Surrogate-model predictions

{"compound": "4H-SiC", "space_group": "P63mc", "system": "B on C's site next to Mg on C's site", "method": "estimated HSE06", "pairing energy (positive means attraction) for Fermi level at the valence band maximum [eV]": 1.11}
{"compound": "wurtzite AlN", "space_group": "P63mc", "system": "P on Al's site next to P on N's site", "method": "ML-estimated HSE06", "pairing energy (positive means attraction) for P_Al′′ + P_N× → (P_Al–P_N)′′ [eV]": 1.35}
{"compound": "theta-Al₂O₃", "system": "complex of aluminum-site gallium and oxygen-site carbon", "method": "estimated HSE06", "pairing energy (positive means attraction) for C_O•••• + Ga_Al× → (C_O–Ga_Al)•••• [eV]": 0.22}
{"compound": "Si", "system": "palladium-vacancy complex", "method": "estimated HSE06", "pairing energy (positive means attraction) for Pd_Si′ + Vac_Si′ → (Pd_Si–Vac_Si)′′ [eV]": 3.11}